Estimated by a model fitted to DFT

| Formula | Symmetry | System | Method | Remark | Result |
|---|---|---|---|---|---|
| beta-Ga2O3 | C2/m | nearest-neighbour configuration of the Ga_i defect and substitutional Ta on the Ga site | ML-predicted HSE06 | - | binding energy (attraction positive) for Ta_Ga(+2) + Ga_i(+3) → Ta_Ga–Ga_i(+5) -1.68 eV |
| ferroelectric orthorhombic HfO2 | - | substitutional N on the O site and K substituting for Hf side by side | ML-predicted HSE06 | - | fixed-charge binding energy for K_Hf(-1) + N_O(+1) → K_Hf–N_O(0) 3.04 eV |
| α-Al2O3 | - | substitutional Mn on the Al site as a nearest neighbour of As substituting for Al | surrogate HSE06 | shallow levels aren't counted | transition level above valence band (+1/0) 4.28 eV |
| wurtzite AlN | - | boron at an aluminum site paired with silicon at a nitrogen site | ML-HSE06 | - | binding energy of the complex formed via B_Al(+1) + Si_N(+4) → B_Al–Si_N(+5) 2.8 eV |